ML-r2SCAN+rVV10 predicts that Sn2Mg2As3P (#5) has a predicted band gap of 1.19 eV.
ML-r2SCAN+rVV10 gives the purple plague (111)/ML molybdenum disulfide junction a unrelaxed work of separation of 0.72 J/m².
ML-r2SCAN+rVV10 with HSE06 band edges gives orthorhombic potassium cuprate(III) (010) covered by α-SnWO4(010) a valence offset (film less substrate) of 0.96 eV.
ML-r²SCAN gives neutral V_Ti in Ti3Se (#225) (Ti-rich) a defect formation energy of 0.28 eV.
ML-r2SCAN+rVV10 predicts that monolayer α-In2Se3 (octahedral In down) on VN(100) has a unrelaxed work of separation of 0.75 J/m².
ML-r2SCAN+rVV10 gives TaAgRb2Se4 (#70) a mean electron mass of 2.18 electron masses.
ML-r²SCAN gives crystalline AlOs on a-HfSiO4 (remark: a learned potential made the glass) a unrelaxed work of separation of 1.69 J/m².
ML-r2SCAN+rVV10 predicts that HgCd3Se4 (#121) has a mean lattice thermal conductivity with one isotope of each element at 300 K by the Boltzmann equation in r2SCAN of 1.13 W/(m K).